These calculated values have been blurred a little, so none is exact.

The approximate HSE06 hybrid DFT number for the Eb (neutral pair from neutral constituents, isolated defects minus complex) of Ga on In's site next to interstitial O in bixbyite In2O3 (Ia-3) is about 0.10 eV.
For the band offset CBM(film) − CBM(substrate) for a film of I-42d copper gallium diselenide (110) on P-4m2 InGaSb2 (100) [zincblende (110)], the approximate r²SCAN+rVV10 with HSE06 band edges value is 0.22 eV.
Approximate r2SCAN meta-GGA | the H–vacancy complex (H_{i}–V_{Ga}) in β-Ga2O3 (remark: v_Ga–H_i can rearrange into a lower defect) | charge-state transition level (-/2-) referenced to the VBM | about 1.18 eV
Our approximate r²SCAN+rVV10 with HSE06 band edges estimate of the band offset CBM(top layer) − CBM(bottom layer) for WTeS on MoSe2 is about -0.76 eV.
Applied to C on N's site next to a vacancy of Al in wurtzite AlN (P63mc) (remark: C_N–v_Al(+2) can rearrange into a lower defect; C_N–v_Al(+2) may not be converged; C_N–v_Al can rearrange into a lower defect), approximate HSE06 hybrid DFT gives the metastable charge-state transition level (2+/+) under the CBM as 1.81 eV.
The approximate HSE06 with spin–orbit coupling value of the band offset CBM(second layer) − CBM(first layer) for the In0.5Ga0.5As–GaAs0.4375Sb0.5625 heterointerface (substrate: InP(001)) is about 0.60 eV.
For reference, the approximate r2SCAN meta-GGA E_bind of the vacancy-impurity complex (attractive if > 0) for the Ti–vacancy pair moving on the Ag sublattice in fcc Ag is about 0.0 eV.
In the approximate r²SCAN+rVV10 with HSE06 band edges description of Fd-3m Si(100) on R-3m Ba2NF(10-14), the band offset CBM(film) − CBM(substrate) is about -0.83 eV.
Within the approximate r2SCAN meta-GGA approximation, the ΔE_seg (deepest site) for phosphorus in cobalt at 400 K takes the value -1.4 eV.
Density functional theory with approximate HSE06 hybrid DFT puts the Eb ((Hf_{Si}–Zr_{Si})^{-} formed from Hf_{Si}^{0} + Zr_{Si}^{-}, isolated defects minus complex) for the Zr–Hf complex (ZrSi–HfSi) in low quartz (SiO2) at about -0.1 eV.
System: the O–N complex (O_{i}–N_{i}) in 4H-SiC (P6_3mc, hexagonal) (remark: N_i–O_i can rearrange into a lower defect; the host may rearrange around N_i–O_i(+1)); functional: approximate HSE06 hybrid DFT; metastable charge-state transition level (+/0) under the CBM: 1.15 eV.
